At the ML-r2SCAN+U level, V₄Ni₂TeWO₁₈ (Pnma) shows an effective mass of electrons of 8 m₀. According to ML-r2SCAN+rVV10, CsGaAs₄ (Pnma) has an effective mass of electrons of 0.28 m₀. According to ML-r2SCAN, without spin-orbit coupling, over all directions, MgAl₂SiP₄ (I-4) has an effective mass of electrons of 0.4 m₀. According to ML-r2SCAN+rVV10, TiOS (P21/m) has an effective mass of electrons of 1.2 m₀. According to ML-r2SCAN+U, Ba₄MnSn₃O₁₂ (Im-3m) has an effective mass of electrons of 2.1 m₀. At the ML-r2SCAN+U+rVV10 level, Fr₂CoBr₅ (Imm2) shows an effective mass of electrons of 15 m₀. At the ML-r2SCAN+rVV10 level, As₃O₂H₅ (P2/c) shows an effective mass of electrons of 1.0 m₀. According to ML-r2SCAN+rVV10, ordered MgTe₀.₇₅Se₀.₂₅ (Pmm2) has an effective mass of electrons of 0.24 m₀. According to ML-r2SCAN, Hf₂N₂S (P6₃/mmc) has an effective mass of electrons of 0.4 m₀. At the ML-r2SCAN level, InAuN₂ (I-42d) shows an effective mass of electrons of 0.21 m₀. At the ML-HSE06 with spin-orbit coupling where it matters level, Cu₂MgZrS₄ (I-4) (carriers: electrons) shows an effective mass of electrons of 0.9 m₀. According to ML-r2SCAN, SrPd2S3 (P41212) has an effective mass of electrons of 0.9 m₀. At the ML-r2SCAN+rVV10 level, Tl₂PbZrS₄ (P2₁) shows an effective mass of electrons of 0.5 m₀. At the ML-r2SCAN level, SrNd₈Hg₃O₁₆ (C2/m) shows an effective mass of electrons of 0.8 m₀. At the ML-r2SCAN level, VPO5 (Pmma) shows an effective mass of electrons of 2.3 m₀. According to ML-r2SCAN, Ca₂GaRhO₆ (P2₁/c) has an effective mass of electrons of 5 m₀. According to ML-r2SCAN, Na₃MnH₅ (I4/m) has an effective mass of electrons of 1.5 m₀. According to ML-r2SCAN, Nb₂O₃(SeO₃)₂ (P2₁/c) has an effective mass of electrons of 3 m₀. At the ML-r2SCAN+rVV10 level, RbNaTcBr₆ (P2/m) shows an effective mass of electrons of 9 m₀. According to ML-r2SCAN, CaIr₂O₄ (Fd-3m) has an effective mass of electrons of 0.7 m₀. According to ML-r2SCAN+rVV10, Ba₆Sb₂AsN (P2₁/c) has an effective mass of electrons of 0.5 m₀. At the ML-r2SCAN+rVV10 level, C₁₃H₁₄N₂O (P-1) shows an effective mass of electrons of 6 m₀. At the ML-r2SCAN level, NaMgScWO₆ (R3) shows an effective mass of electrons of 3 m₀. At the ML-r2SCAN+rVV10 level, Rb₂TlInCl₄ (P2/m) shows an effective mass of electrons of 0.6 m₀.